Estimated by a model fitted to DFT

Compound & Method & Remark & Ideal work of separation [J/m2] \\
\hline
AuSn(10$\bar{1}$1)/Ti$_3$O(0001) interface & ML-estimated r2SCAN+rVV10 & - & 3.2 \\
Tl(0001)/Ti$_2$O$_3$(11$\bar{2}$0) interface & ML-estimated r2SCAN+rVV10 & - & 0.6 \\
P4/mmm MnGa(001) on R3m MoS2(0001) & ML-estimated r2SCAN+rVV10 & this method failed a lab check: work of separation & 1.5 \\
TiN(001) in contact with LaAlO$_3$(10$\bar{1}$4) (rhombohedral perovskite type) & ML-estimated r2SCAN+rVV10 & this method failed a lab check: a work of adhesion's change between two substrates & 1.3 \\
Pnma Ir3Si4(100) on Imm2 Cu2GeTe3(010) & ML-estimated r2SCAN+rVV10 & - & 1.5 \\
FeNi(100)/TmTl(100) interface & ML-estimated r2SCAN+rVV10 & - & 3.7 \\
Sc$_3$InN(110)/MoGe$_2$(001) interface & ML-estimated r2SCAN+rVV10 & - & 3 \\
Hf$_5$Si$_3$(10$\bar{1}$0)/Cs(110) interface & ML-estimated r2SCAN+rVV10 & - & 0.9 \\